Machine-learning estimates, not calculations

Compound, Case, Functional, Binding energy with the Fermi level at the valence band's top [eV]
β-Si3N4, complex of an interstitial H atom and a single Be interstitial at nearest-neighbour separation, surrogate HSE06, -1.27